Values estimated by a neural network for known or invented materials (not simulated directly).

With ML-r²SCAN, we obtain for RhIr2B2 (P21/m) an unscreened plasma frequency of 4.71 eV. With ML-r²SCAN, we obtain for the As–Pd antisite pair in BaPd5As2 (Immm, no. 71) (charge: 0) a swap energy ΔE_swap for two nearby atoms of 1.71 eV.